Neural-network predictions (not simulated directly).

According to ML-DFT-r2SCAN, Ir2V3Ti3 (space group R32, rhombohedral) has a lightness (L*) of 83.7.
According to ML-DFT-r2SCAN, K2NaPuO5 (space group Immm) has a minimum lattice thermal conductivity κ_min of 0.795 W/mK.